Machine-learning estimates.

ML-r²SCAN+rVV10 run on Nb6O13 in C2/m, (20-1) surface finished: workfunction = 3.94 eV